# Predictions of a model fitted to DFT for known or invented materials

We ran ML-r2SCAN on a (101)-oriented surface of ordered Cs0.5K0.5N6 (space group C2/c, No. 15) and found that its γ_surf is 0.1 J m-2.
When a (11-1)-oriented surface of CeCuCl6 (space group P2/c, No. 13) is calculated with ML-r²SCAN+rVV10, the VBM depth below vacuum is 7.7 eV.
We ran ML-r²SCAN+rVV10 on a-Hf0.56Sc0.24La0.2OxNy (N/(N+O) = 0.19) (remark: a learned potential made the glass) and found that its density is 7.7 g/cc.
When the (001) surface of Mn3Rh4PdNbZn3 (space group I-4m2) is calculated with ML-r2SCAN, the γ_surf is 1.9 J m-2.
When Ca9Fe4GeC3 (space group Pmmm, No. 47) is calculated with ML-r2SCAN, the bulk modulus is 48 GPa.
When amorphous Pb58Hf42 is calculated with ML-r2SCAN (remark: a learned potential made the glass), the ΔE_form is 0.0 eV atom⁻¹.
We ran ML-r2SCAN on an amorphous SiO2–HfO2 dielectric stack incorporating a layer of Po–Ra–O with cation fractions of 50% Po and 50% Ra (remark: a learned potential made the glass; this method failed a lab check; the HfO2 is largely crystalline) and found that its ΔVT is -1.32 V.
We ran ML-r²SCAN+U on a (001)-oriented surface of inverse spinel MgAl2O4 (space group P4122, No. 91) (from the bulk band edges) and found that its VBM depth below vacuum is 7.1 eV.
When P42/mnm V8N(110) on R3m Sb2TeSe2(0001) is calculated with ML-r²SCAN+rVV10 with HSE06 band edges (remark: this method failed a lab check), the electron barrier height is -0.1 eV.
We ran ML-RPBE on the (001) surface of HfTiW4Au2 (space group Pmma) and found that its O adsorption energy (RPBE) is 1.4 eV.
When MgNiMnO4 (space group C2/c, No. 15) is calculated with ML-r²SCAN+U, with HSE06's ε∞, the static relative permittivity is 10.
When strontium diffusion via vacancies in RaSrTi2O6 (space group I4mm, No. 107) (ion charge: 2, path: the easiest) is calculated with ML-HSE06 on a learned potential's paths, the migration energy is 3.9 eV.
When Li4Nb5Fe3Cu4O19 (space group Pnnm, No. 58) is calculated with ML-r²SCAN+U, the heat of formation is -2.2 eV atom⁻¹.
When a-Al0.75La0.25OxNy (N/(N+O) = 0.08) is calculated with ML-r²SCAN with HSE06's shift (remark: a learned potential made the glass; this method failed a lab check), the estimated Tauc bandgap Eg is 5.3 eV.
When a-Sb27Se27Te46 is calculated with ML-r2SCAN (remark: a learned potential made the glass), the zero-frequency dielectric constant is 38.
When a (101)-oriented surface of Cd2TiGeO6 (space group P21/c, No. 14) (from the bulk band edges) is calculated with ML-HSE06, the VBM depth below vacuum is 7.7 eV.
We ran ML-r²SCAN+rVV10 with HSE06 band edges on the interface between Au (001) and TiO2-terminated cubic perovskite-structured SrTiO3 (001) and found that its electron barrier height is 0.7 eV.
When N_Bi in ScNiBi (space group F-43m, No. 216) is calculated with ML-r²SCAN with HSE06 band edges (remark: further charges may be stable), the ε(0/1-) − Ev is 0.1 eV.
When N_S in Na2S (space group Fm-3m, No. 225) is calculated with ML-HSE06 (remark: further charges may be stable), the ε(1+/0) − Ev is 1.2 eV.
We ran ML-r2SCAN on a (10-10)-oriented surface of AlMo3O6 (space group P321, No. 150) and found that its γ_surf is 1.8 J m-2.
We ran ML-r2SCAN on a (010)-oriented surface of Tl2AgF8 (space group C2/m, No. 12) and found that its γ_surf is 0.3 J m-2.
We ran ML-r²SCAN+rVV10 on the interface between Ni (001) and calcium hexaboride-structured LaB6 (111) (remark: this method failed a lab check) and found that its work of separation is 3.1 J m-2.
When a-Ga5Ge45Te50 is calculated with ML-r²SCAN+D3 (remark: a learned potential made the glass), the energy of formation per atom is 0.0 eV atom⁻¹.
When KLuScBe2F11 (space group P21/c, No. 14) is calculated with ML-r²SCAN0, the static relative permittivity is 6.2.
We ran ML-r²SCAN and HSE06 on InGa3N4 (space group Cm) and found that its electronic dielectric constant is 5.5.
When Cmcm Fe3Al2Si4(001) on P2/c Lu2WO6(001) is calculated with ML-r²SCAN+rVV10 with HSE06 band edges (remark: this method failed a lab check), the electron barrier height is 0.7 eV.
When a (0001)-oriented surface of NaMn(CN)3 (space group R-3, No. 148) is calculated with ML-r2SCAN, the VBM depth below vacuum is 3.8 eV.
When a dilute Fe solute in Sn (space group I41/amd) is calculated with ML-r2SCAN, the solution energy E_sol (elemental solute reference) is 1.4 eV.
When a (110)-oriented surface of Pd5TlTe2 (space group I4/mmm, No. 139) is calculated with ML-RPBE, the RPBE-calculated adsorption energy E_ads for OH is 0.9 eV.
When Be3WN4 (space group I-42m) (at 300 K) is calculated with ML-r2SCAN, the lattice thermal conductivity without isotope scattering is 45 W/(m·K).
When Ni2Al (space group Pnma, No. 62) is calculated with ML-r2SCAN, the heat of formation is -0.5 eV atom⁻¹.
When a-Zn0.68B0.19P0.13O1.29 is calculated with ML-r²SCAN+rVV10 (remark: a learned potential made the glass), the ΔE_form is -2.0 eV atom⁻¹.